Surrogate-model predictions

With estimated r2SCAN+rVV10, we obtain for I4/mmm Mn2Au(001) on I4/mcm Hf2Si(101) an interface separation energy of 3.43 J/m^2. With estimated r2SCAN+rVV10, we obtain for Cu (001)/HfSi (111) (remark: this method has passed no lab check, and failed one on pairs that react) a work of interfacial separation per unit area of 3.01 J/m^2. Calculations on fcc Ni (100) deposited on trigonal AgScSe2 (10-12) with estimated r2SCAN+rVV10 (remark: this method failed a lab check: work of separation) yield an interface separation energy of 2.06 J/m^2. Calculations on rhombohedral Pt3Te4 (0001) deposited on rhombohedral KNdTe2 (10-14) with estimated r2SCAN+rVV10 (remark: this method failed a lab check: work of separation) yield an interface separation energy of 0.43 J/m^2. Calculations on I41/amd CaCrO4(110) on Pna21 MgSiN2(100) with estimated r2SCAN+rVV10 yield an interface separation energy of 1.19 J/m^2. Calculations on pyrochlore Bi2Ir2O7 (110) deposited on rhombohedral RbHoO2 (10-14) with estimated r2SCAN+rVV10 (remark: this method failed a lab check: work of separation) yield an interface separation energy of 1.39 J/m^2. Calculations on fcc Pd (110) deposited on trigonal Rb2PtC2 (10-10) with estimated r2SCAN+rVV10 (remark: this method failed a lab check: work of separation) yield an interface separation energy of 0.65 J/m^2. With estimated r2SCAN+rVV10, we obtain for cubic TmMg (110) deposited on tetragonal SrMoO4 (001) (remark: this method failed a lab check: work of separation) an interface separation energy of 1.68 J/m^2. Calculations on hexagonal Be (0001) deposited on tetragonal V8N (110) with estimated r2SCAN+rVV10 yield an interface separation energy of 3.72 J/m^2. Calculations on NiAl(110) on Ta2O5(100) (B-type pentoxide structure) with estimated r2SCAN+rVV10 (remark: this method failed a lab check: a work of adhesion's change between two substrates) yield a work of interfacial separation per unit area of 0.84 J/m^2. Calculations on orthorhombic Sb2S3 (100) deposited on tetragonal Ba4Sb2O (001) with estimated r2SCAN+rVV10 yield an interface separation energy of 0.65 J/m^2. Calculations on cubic ZnAl2O4 (110) deposited on orthorhombic LaInO3 (100) with estimated r2SCAN+rVV10 yield an interface separation energy of 2.89 J/m^2. With estimated r2SCAN+rVV10, we obtain for orthorhombic FeB (110) deposited on cubic PbS (100) (remark: this method failed a lab check: work of separation) an interface separation energy of 1.22 J/m^2. Calculations on CuZn (110)/ZnF2 (100) with estimated r2SCAN+rVV10 (remark: this method has passed no lab check, and failed one on pairs that react) yield a work of interfacial separation per unit area of 0.39 J/m^2. With estimated r2SCAN+rVV10, we obtain for hexagonal Pd2Si (10-10) deposited on tetragonal MnPd (101) an interface separation energy of 3.06 J/m^2. Calculations on orthorhombic Ru4Si3 (001) deposited on L10 MnPt (001) with estimated r2SCAN+rVV10 yield an interface separation energy of 3.86 J/m^2. With estimated r2SCAN+rVV10, we obtain for tetragonal Sr4As2O (001) deposited on cubic BaO (100) an interface separation energy of 0.67 J/m^2. With estimated r2SCAN+rVV10, we obtain for bcc W (110) deposited on tetragonal CdZnTe2 (100) [zincblende (110)] (remark: this method failed a lab check: work of separation) an interface separation energy of 1.88 J/m^2. Calculations on K(110) on PtSi(011) (MnP structure) with estimated r2SCAN+rVV10 (remark: this method has passed no lab check, and failed one on pairs that react) yield a work of interfacial separation per unit area of 1.44 J/m^2. With estimated r2SCAN+rVV10, we obtain for tetragonal FePt (001) deposited on cubic BaSnO3 (100) (remark: this method failed a lab check: work of separation) an interface separation energy of 2.25 J/m^2. Calculations on tetragonal AlInP2 (112) [zincblende (110)] deposited on rock-salt KI (110) with estimated r2SCAN+rVV10 yield an interface separation energy of 0.35 J/m^2. With estimated r2SCAN+rVV10, we obtain for rhombohedral AgScO2 (01-12) deposited on half-Heusler ThNiSn (110) an interface separation energy of 2.16 J/m^2. Calculations on tetragonal WB (001) deposited on C49 ZrSi2 (021) with estimated r2SCAN+rVV10 yield an interface separation energy of 2.99 J/m^2. Calculations on tetragonal W2B (001) deposited on antifluorite Mg2Si (111) with estimated r2SCAN+rVV10 (remark: this method failed a lab check: work of separation) yield an interface separation energy of 2.48 J/m^2.